Estimated by a model fitted to DFT

{"formula": "Cd(0001) on VN(110) (rock salt structure)", "xc": "ML-r²SCAN+rVV10", "remark": "this method has passed no lab check, and failed one on pairs that react", "W_sep [J/m²]": 1.5}
{"formula": "orthorhombic rubidium trisulfide (110) with a monoclinic Ni3Sn4(001) overlayer", "xc": "ML-r²SCAN+rVV10", "remark": "this method failed a lab check: work of separation", "W_sep [J/m²]": 0.6}